| compound | method | density ρ [g/cm^3] |
|---|---|---|
| a-SiO2-Y2O3-La2O3-Ta2O5 (molar ratio 74.2:10.7:9.4:5.7) | an ML model of a learned potential | 3.93 |
| a-MgO-SiO2-Al2O3-Ta2O5 (molar ratio 45.3:38.4:9.3:7) | an ML model of a learned potential | 3.53 |
| a-Sr0.62Si0.24Al0.14O0.86N0.3 | an ML model of a learned potential | 3.96 |
| amorphous As21Sb9Te50Se20 | an ML model of a learned potential | 5.35 |